Machine-learning estimates, not calculations

When Imma BaAg2(011) on a R-3c Zr3O(11-23) substrate is calculated with ML-estimated r2SCAN+rVV10, the W_sep is 1.92 J m-2.
When I4/mcm W2B(211) on an Im-3m W(110) substrate is calculated with ML-estimated r2SCAN+rVV10, the W_sep is 6.29 J m-2.
When Cmcm NbB(010) on Ia-3 Lu2O3(100) is calculated with ML-estimated r2SCAN+rVV10 (remark: this method failed a lab check: work of separation), the W_sep is 1.65 J m-2.
We ran ML-estimated r2SCAN+rVV10 on P6_3/m Nb3S4(10-10) on a Fm-3m Ir(100) substrate and found that its W_sep is 2.97 J m-2.
We ran ML-estimated r2SCAN+rVV10 on Fm-3m La(111) on a F-43m ScPtSb(110) substrate (remark: this method failed a lab check: work of separation) and found that its W_sep is 2.22 J m-2.
When P4/mmm FePt(101) on a R-3m LiPb(11-20) substrate is calculated with ML-estimated r2SCAN+rVV10, the W_sep is 2.08 J m-2.
We ran ML-estimated r2SCAN+rVV10 on C2 Ni5Ge3(110) on a Pmn2_1 Cu2CdSiSe4(110) substrate (remark: this method failed a lab check: work of separation) and found that its W_sep is 1.16 J m-2.
When P-6m2 WC(10-11) on Fm-3m Cs2PbCl6(100) is calculated with ML-estimated r2SCAN+rVV10 (remark: this method failed a lab check: work of separation), the W_sep is 0.71 J m-2.